These calculated values have been blurred a little, so none is exact.

Within approximate r²SCAN+rVV10 with HSE06 band edges, the valence band offset of the film with respect to the substrate for KTbS2 (0001) on BaWO4 (101) (remark: 4f levels left out) comes to 2.1 eV.
The approximate r²SCAN+rVV10 with HSE06 band edges valence band offset of the film with respect to the substrate for KLaO2 (10-14) on monoclinic HfZrO4 (001) [ferroelectric hafnia (100)] is about 1.35 eV.
Next is a nearest-neighbor Y_Zr–N_O pair in zircon (ZrSiO4), where approximate r²SCAN puts the lowest energy found relative to the nearest-neighbour configuration for defects 4.91 Å apart in charge state -2 at about -0.44 eV.
With approximate PBE0, the (1+/0) level relative to the valence band maximum for a nearest-neighbor V_O–Nb_Hf pair in m-HfO2 is about 4.16 eV.
The approximate r²SCAN number for the lowest energy found relative to the nearest-neighbour configuration for defects 4.7 Å apart in charge state +1 of N on As's site next to Sn on Ga's site in zinc-blende GaAs (F-43m) is 0.06 eV.
Going by approximate r²SCAN with HSE06 band edges, the hole Schottky barrier for Ti on CdZnTe2(001) (remark: this method failed a lab check: a barrier's change between two contacts on one III–V crystal; this method failed a lab check: a barrier's change between two nitrides or other such compounds on Si or Ge) should be about 0.63 eV.
Next is C on O's site next to Mo on In's site in bixbyite In2O3 (Ia-3) (remark: a level of C_O–Mo_In may be missing), where approximate HSE puts the metastable (5+/4+) level's depth below the conduction band minimum at 1.6 eV.
We consider interstitial As diffusion in GeO2 (P3_121, #152, α-quartz, q=+3), for which the approximate r²SCAN upper-bound migration barrier for 3D percolation is 1.48 eV.
In the approximate r²SCAN description of a nearest-neighbor Y_Hf–Nb_Hf pair in monoclinic HfO2, the lowest energy found relative to the nearest-neighbour configuration for defects 4.54 Å apart in charge state 0 is about 0.22 eV.
The upper-bound migration barrier for 3D percolation that approximate r²SCAN assigns to interstitial Pt diffusion in Ga2O3 (C2/m, #12, β-phase, q=0) is 2.6 eV.
Applied to Si2N2O (110) on GeSe (100), approximate r²SCAN+rVV10 with HSE06 band edges gives the conduction band offset of the film with respect to the substrate as 2.69 eV.
